Predictions of a model fitted to DFT for possibly hypothetical materials (not first-principles results)

Within ML-r²SCAN, the Ge_Sn + Sn_Ge antisite pair in Be₂GeSnP₄ (space group No. 82) (charge: 0) is found to have an E_f (close antisite pair) of -0.1 eV.
Within ML-RPBE, a (213̄2)-oriented surface of Mg₅Al₃ (space group No. 193) is found to have an electron work function of 3.7 eV.
Within ML-r²SCAN, ScMg₂Pd (space group No. 216) is found to have a bulk modulus K of 75 GPa.
ZnNi2TiO6 (space group P21) was studied in ML-r²SCAN+U, where its hole effective mass equals 4 m_e.
Within ML-r²SCAN, Zr₂Be₄H₃ (space group No. 191) is found to have an estimated VBM–CBM gap of 0.0 eV.
Within ML-HSE06, SrZr(BO₃)₂ (space group No. 148) is found to have an enthalpy of formation of -3.1 eV atom⁻¹.
the AlGaAs₂ (001)–EuSi₂ interface was studied in ML-r²SCAN with HSE06 band edges (remark: this method failed a lab check), where its barrier height ΦBn equals 0.8 eV.
C₂₈H₂₆Co₂ (space group No. 2) was studied in ML-r²SCAN+rVV10, where its electron band mass equals 7 m_e.
Within ML-BEEF-vdW, on RPBE's structures, the (170) surface of Ru2MnGe (space group Cmcm) is found to have a BEEF-vdW hydrogen adsorption energy E_ads of -0.6 eV.
Within ML-r²SCAN, Ta₂NbMo₃ (space group No. 123) is found to have an enthalpy of formation of -0.2 eV atom⁻¹.
La₄RuSe₂S (space group No. 10) was studied in ML-HSE06, where its estimated VBM–CBM gap equals 0.0 eV.
amorphous Si50Al21Ga17Hf12 oxide was studied in ML-r²SCAN+rVV10 (remark: a learned potential made the glass), where its E equals 84 GPa.
Within ML-r²SCAN, a (0001)-oriented surface of Ba₃Pd₂Ag₇ (space group No. 166) is found to have a meta-GGA (r2SCAN) adsorption energy for *H of -0.4 eV.
Sc₉TeAs₃Se₂₀ (space group No. 15) was studied in ML-r²SCAN, where its low-frequency dielectric constant equals 26.
YFeNiAs₂ (space group No. 119) was studied in ML-r²SCAN, where its plasma frequency ωp equals 2.5 eV.
Within ML-HSE06 on a learned potential's paths, interstitial O (Oᵢ) diffusion in kusachiite (Bi₂CuO₄) (ion charge: -2, path: the easiest) is found to have an activation barrier for hopping of 1.0 eV.